Estimates, from a fitted model

# ML-estimated band gap [electron-volts]; ML-estimated formation enthalpy [eV/atom]; ML-estimated volume per atom [Å³]
CuInS₀.₂Se₁.₈ (space group I-42d) | 0.98 -0.52 23.9
BaFe1.25Bi0.75S2.26Se0.59 | 0.54 -1.1 24.5
Cs2MgBi4S8 | 1.32 -0.76 28.5
Al₀.₈₁In₀.₁₉As₀.₅₅₉Sb₀.₄₄₁ | 1.54 -0.39 26.2
Ba3FeS2Se2Cl | 1.49 -2.0 28.4
Al₂CdCl₈ | 5.78 -1.7 28.0
Ga₀.₂In₀.₈P | 1.62 -0.38 24.3
Li0.59Cu1.41ZnSnS4 | 1.69 -0.72 20.3
Ga₀.₉₄In₀.₀₆S | 2.50 -1.0 22.0
SrI2V2O11 (space group Cm) | 2.32 -1.7 14.53
Ir₀.₆₂₉₈Rh₀.₀₄₀₂Se₂ | 0.62 -0.39 19.75
Ag5In10PS20 | 2.10 -0.59 22.9
Bi1.7Sb0.3Se2S | 0.46 -0.31 27.2
NaSbPbTe₁.₅₉Se₁.₄₁ | 0.69 -0.49 30.0
Li₀.₉Na₀.₁Br | 7.21 -1.8 21.7
Cs₃HoLa₂S₆ | 3.61 -2.1 31.4
AgBr₂O₈V | 2.20 -0.49 14.50
F₂O₁₁Te₄Zr₂ | 4.17 -2.2 15.27
HfS1.74Te0.26 | 1.08 -1.7 23.9
BiSbS3 | 1.32 -0.31 24.6
Yb₀.₆Lu₀.₄VO₄ | 3.66 -3.1 12.94
GeNa₂S₄Ta₂ | 1.25 -1.2 18.85
NiS₁₂Ti₃TlZr | 0.75 -1.2 20.9
Cd0.1Pb0.9S | 0.89 -0.51 25.8
AgZn2GaSe3.2Te0.8 | 1.69 -0.62 24.5
Sr₀.₁V₀.₉O (space group Fm-3m) | 0.44 -2.3 10.17
Se₃Tb₂ | 1.77 -2.1 24.7
Ca2SnS3.68Se0.32 | 2.37 -1.6 25.8
Gd₄Ti₀.₉₈Ru₀.₀₂S₄O₄ | 1.00 -3.0 17.78
O₃PtSr₂ | 1.52 -2.3 15.16
Ce₂Ge₂O₇ | 3.22 -2.9 13.77
Al₀.₇₂B₀.₂₈N | 5.97 -1.5 9.38